{"compound": "SnP4F12", "space_group": "I-43m", "method": "ML-DD-r2SCANH with spin-orbit coupling", "DD-r2SCANH minimum direct gap minus fundamental gap [eV]": 0.02}
{"compound": "KAgP2O6", "space_group": "P21/c", "method": "ML-DD-r2SCANH with spin-orbit coupling", "DD-r2SCANH minimum direct gap minus fundamental gap [eV]": 0.02}